Approximate values from a learned model for materials that may not exist (not first-principles results):

Cu(111) in contact with B-terminated NbB2(0001); ML-r2SCAN+rVV10 (remark: this method failed a lab check); work of separation 3.47 J/m²